CuTe2Pt2 [No. 65]
functional: ML-r²SCAN
unscreened intraband plasma energy: 4.7 eV

Zr2InAl [No. 47]
functional: ML-r²SCAN
unscreened intraband plasma energy: 4.6 eV

LaAgSn [No. 67]
functional: ML-r²SCAN
unscreened intraband plasma energy: 1.7 eV

Sc2PtZn [Cmcm]
functional: ML-r²SCAN
unscreened intraband plasma energy: 3.7 eV

La3FeO [No. 62]
functional: ML-r²SCAN
unscreened intraband plasma energy: 1.9 eV

Ta5NbPd13Ru2 [No. 63]
functional: ML-r²SCAN
unscreened intraband plasma energy: 2.8 eV

Mg5Au4Al4 [No. 87]
functional: ML-r²SCAN
unscreened intraband plasma energy: 5.8 eV

ZnTi3N2 [No. 194]
functional: ML-r²SCAN
unscreened intraband plasma energy: 2.6 eV

NiCu2Al [No. 119]
functional: ML-r²SCAN
unscreened intraband plasma energy: 7.3 eV

Mg21Ti3Al21B7Rh21 [No. 216]
functional: ML-r²SCAN
unscreened intraband plasma energy: 2.5 eV

CrFe2GePt2 [No. 65]
functional: ML-r²SCAN
unscreened intraband plasma energy: 3.7 eV

Al13Ag5Bi6Pd3 [No. 59]
functional: ML-r²SCAN
unscreened intraband plasma energy: 3.7 eV

AgRhSe4 [C2/m]
functional: ML-r²SCAN
unscreened intraband plasma energy: 1.7 eV

BaPt3Si6 [No. 63]
functional: ML-r²SCAN
unscreened intraband plasma energy: 3.2 eV

Sr3B7Au2 [No. 166]
functional: ML-r²SCAN
unscreened intraband plasma energy: 2.8 eV

YHfAsO [No. 129]
functional: ML-r²SCAN
unscreened intraband plasma energy: 3.5 eV